Machine-learning estimates, not calculations

Task: estimate the surrogate r²SCAN+rVV10 result for Fm-3m Al(111) on Fm-3m Rb2SnCl6(100) (remark: this method failed a lab check: work of separation).
Answer: work of separation 0.23 J m-2

Q: What does surrogate r²SCAN+rVV10 give for Li(110) on N-ended Ta2N(11−21) (ε-Fe2N structure) (remark: this method has passed no lab check, and failed one on pairs that react)?
A: The work of separation is 2.07 J m-2.

Q: What does surrogate r²SCAN+rVV10 give for Pm-3m FeNi3(111) on P-3m1 SrMg2As2(0001) (remark: this method failed a lab check: work of separation)?
A: The work of separation is 1.63 J m-2.

Q: What does surrogate r²SCAN+rVV10 give for Cu3Au(111)/ZrSiO4(100) (remark: this method failed a lab check: a work of adhesion's change between two substrates)?
A: The work of separation is 0.81 J m-2.

Task: estimate the surrogate r²SCAN+rVV10 result for Be(10-11) on ZnSnP2(110) (remark: this method failed a lab check: work of separation).
Answer: work of separation 1.66 J m-2

Q: What does surrogate r²SCAN+rVV10 give for P42/mnm MnF2(100) on Fm-3m CdF2(110)?
A: The work of separation is 0.69 J m-2.

Task: estimate the surrogate r²SCAN+rVV10 result for V6Si5(011) on Nb(110).
Answer: work of separation 4.05 J m-2

Q: What does surrogate r²SCAN+rVV10 give for NiTe2(0001) on Ba2PCl(10-14) (remark: this method failed a lab check: work of separation)?
A: The work of separation is 0.71 J m-2.

Task: estimate the surrogate r²SCAN+rVV10 result for P63/mmc Hf(0001) on P63/mmc Al5C3N(0001) (remark: this method failed a lab check: work of separation).
Answer: work of separation 3.3 J m-2

Task: estimate the surrogate r²SCAN+rVV10 result for Pm-3m SmRh(111) on Immm Ti3B4(001).
Answer: work of separation 3.4 J m-2

Q: What does surrogate r²SCAN+rVV10 give for Ta(100) on Cr(100)?
A: The work of separation is 3.44 J m-2.

Task: estimate the surrogate r²SCAN+rVV10 result for Pt(001)/HfGeO4(112) (remark: this method failed a lab check: a work of adhesion's change between two substrates).
Answer: work of separation 1.69 J m-2

Task: estimate the surrogate r²SCAN+rVV10 result for Sn(101) on ScB2(11-20).
Answer: work of separation 2.33 J m-2

Task: estimate the surrogate r²SCAN+rVV10 result for Pb(001)/TiC(001) (remark: this method has passed no lab check, and failed one on pairs that react).
Answer: work of separation 1.03 J m-2

Q: What does surrogate r²SCAN+rVV10 give for bcc W(100) on Be(10-10)?
A: The work of separation is 4.69 J m-2.

Q: What does surrogate r²SCAN+rVV10 give for Nb3Te(110) on NiSi2(110)?
A: The work of separation is 4.18 J m-2.

Task: estimate the surrogate r²SCAN+rVV10 result for TmMg(100) on MgAu(100).
Answer: work of separation 2.97 J m-2

Task: estimate the surrogate r²SCAN+rVV10 result for BaMoO3(100) on LaSeF(10-10) (remark: this method failed a lab check: work of separation).
Answer: work of separation 1.02 J m-2

Task: estimate the surrogate r²SCAN+rVV10 result for Pt(111)/corundum-structured Ga2O3(0001) (remark: this method failed a lab check: a work of adhesion's change between two substrates).
Answer: work of separation 1.23 J m-2

Task: estimate the surrogate r²SCAN+rVV10 result for P63/mmc Sr(10-11) on P63/mmc Cr2AlC(0001).
Answer: work of separation 2.04 J m-2

Q: What does surrogate r²SCAN+rVV10 give for ThSiO4(110) on SrCaGe(100)?
A: The work of separation is 0.83 J m-2.

Q: What does surrogate r²SCAN+rVV10 give for Hf(0001) on La2BiO2(103)?
A: The work of separation is 2.3 J m-2.

Q: What does surrogate r²SCAN+rVV10 give for Mg(0001) on Ga2O3(010) (β-gallia structure) (remark: this method failed a lab check: a work of adhesion's change between two substrates)?
A: The work of separation is 2.5 J m-2.

Task: estimate the surrogate r²SCAN+rVV10 result for Pd2Ge(10-10) on monoclinic ZrO2(11-1) (remark: this method failed a lab check: work of separation).
Answer: work of separation 1.14 J m-2